* amorphous Fe64Si36 oxide: an ML model of a learned potential mass density 3.3 g/cm3
* glassy Si20As8Te53S19: an ML model of a learned potential mass density 4.1 g/cm3
* glassy Ca0.62Te0.38O1.164N0.144: an ML model of a learned potential mass density 4.1 g/cm3
* glassy 76SiO2–17Ta2O5–7MgO (mol%): an ML model of a learned potential mass density 3.7 g/cm3
* glassy Si0.5Ta0.41Sc0.09O1.652N0.338: an ML model of a learned potential mass density 4.7 g/cm3
* amorphous Sb82Ti9Al9 oxynitride with 28% N: an ML model of a learned potential mass density 5.0 g/cm3
* glassy 70.1SiO2–29.9La2O3 (mol%): an ML model of a learned potential mass density 4.4 g/cm3
* glassy 88.9SiO2–7.8Y2O3–3.3Sc2O3 (mol%): an ML model of a learned potential mass density 2.6 g/cm3
* glassy Sb19Se22Te59: an ML model of a learned potential mass density 5.7 g/cm3
* glassy 36.1Al2O3–47.6GeO2–16.3TiO2 (mol%): an ML model of a learned potential mass density 3.4 g/cm3
* glassy 71.8SiO2–21.8Y2O3–6.4Al2O3 (mol%): an ML model of a learned potential mass density 3.3 g/cm3
* glassy 44Y2O3–31Al2O3–25Sc2O3 (mol%): an ML model of a learned potential mass density 4.2 g/cm3
* glassy 32.9La2O3–57.1SiO2–10Al2O3 (mol%): an ML model of a learned potential mass density 4.5 g/cm3
* amorphous Ge19Si21Te44Se16: an ML model of a learned potential mass density 4.4 g/cm3
* glassy Al0.61Y0.39O1.128N0.248: an ML model of a learned potential mass density 4.0 g/cm3
* glassy 82.4SiO2–9.9Al2O3–7.7TiO2 (mol%): an ML model of a learned potential mass density 2.3 g/cm3
* amorphous As53Sr39Ta8 oxide: an ML model of a learned potential mass density 4.4 g/cm3
* amorphous Sb8Ge6S86: an ML model of a learned potential mass density 2.5 g/cm3
* glassy As19Ge20Te29S32: an ML model of a learned potential mass density 4.1 g/cm3
* glassy As8Te81Ge11: an ML model of a learned potential mass density 5.5 g/cm3
* glassy 44.4La2O3–26.5Al2O3–29.1SiO2 (mol%): an ML model of a learned potential mass density 4.8 g/cm3
* amorphous Te78Mg22 oxide: an ML model of a learned potential mass density 4.5 g/cm3
* glassy As29Te60S11: an ML model of a learned potential mass density 5.2 g/cm3
* glassy As19Si6Te70Se5: an ML model of a learned potential mass density 5.3 g/cm3
* glassy 63.9SiO2–19.7Y2O3–16.3Al2O3 (mol%): an ML model of a learned potential mass density 3.3 g/cm3
* amorphous As75Ta25 oxide: an ML model of a learned potential mass density 4.5 g/cm3
* amorphous Si64Ti28Sr8 oxynitride with 30% N: an ML model of a learned potential mass density 3.1 g/cm3
* glassy 39.9Ta2O5–60.1SiO2 (mol%): an ML model of a learned potential mass density 4.8 g/cm3
* glassy Sr0.6Si0.4O0.95N0.3: an ML model of a learned potential mass density 3.9 g/cm3
* amorphous As25Si22Te34Se19: an ML model of a learned potential mass density 4.2 g/cm3
* amorphous Si51Ge20S23Se6: an ML model of a learned potential mass density 3.3 g/cm3
* glassy Si0.55Sc0.45O1.497N0.185: an ML model of a learned potential mass density 3.0 g/cm3